Learned estimates of DFT results

BaPTe3 [P21/c, No. 14], Va_P[0] center, P-rich by ML-r2SCAN -> formation energy 1.65 eV